Estimates for ideal, clean interfaces

Q: What does ML-r²SCAN+rVV10 give for Pm-3m BaSnO3(100) on P42/ncm AuBr(001)?
A: The work of separation is 0.38 J/m².